RbC4O2N2H3Se (#12) | ML-DFT (r2SCAN) | shear modulus 6.5 GPa
glassy Te–Ti–La–O (15.6 at.% Te, 14.6 at.% Ti, 3.7 at.% La and 66 at.% O) | ML-r²SCAN+rVV10 (remark: a learned potential made the glass) | formation energy -2.33 eV/atom
junction between β-Ga1.5Al0.5O3 and β-Al0.25In0.25Ga1.5O3 on β-Al0.5Ga1.5O3(001) | an ML model of a dielectric-dependent hybrid + SOC (remark: this method failed a lab check) | electron barrier from the first layer into the second -0.42 eV
hexagonal Si3N4(10-10) with a tetragonal TiAl(001) overlayer | ML-r²SCAN+rVV10 with HSE06 band edges (remark: this method failed a lab check) | electron barrier 3.02 eV
glassy Al–Si–O–N (22.1 at.% Al, 16 at.% Si, 55 at.% O and 6.8 at.% N) | ML-r²SCAN+rVV10 (remark: a learned potential made the glass) | formation energy -2.84 eV/atom
glassy La–Si–Mg–O (17.1 at.% La, 15.2 at.% Si, 5.7 at.% Mg and 61.9 at.% O) | ML-DFT (r2SCAN) (remark: a learned potential made the glass) | formation energy -3.34 eV/atom
SrInFeF6 (P-1) | ML-r²SCAN+U | hole mass 4.1 m_e
AlTl on amorphous ZrO2 with 2 O/nm² between them | ML-DFT (r2SCAN) (remark: a learned potential made the glass; this method failed a lab check) | effective work function 3.65 eV
amorphous Ta0.7B0.3O2.2 on GaSb | ML-r²SCAN with hybrid band edges (remark: a learned potential made the glass; this method failed a lab check) | electron barrier 1.38 eV
AlCrRuTi (#216), (211) surface | ML-DFT (r2SCAN) | surface energy 2.54 J/m²
Al3SiCu (P4/mbm) | ML-DFT (r2SCAN) | plasma frequency 6.76 eV
Ge0.96875Sn0.03125/Si0.40625Ge0.59375 on GaAs(001) | ML-HSE06 + SOC (remark: this method failed a lab check) | hole barrier from the first layer into the second 0.37 eV
B4C3RuSi3 (#156), (01-11) surface | an ML model of the study of adsorption in HSE06+D4 (starting from r²SCAN's structures) | adsorption energy of F by HSE06+D4 -1.81 eV
AlMgSn2Sr (#6), (100) surface | ML-r²SCAN+rVV10 | surface energy 0.65 J/m²
CdMgTe2 (#115) | ML-DFT (r2SCAN) | formation energy -0.80 eV per atom
orthorhombic Cu3AsS4(010)/half-Heusler LiAlGe(110) heterojunction | ML-r²SCAN+rVV10 with HSE06 band edges | valence offset (film less substrate) -0.55 eV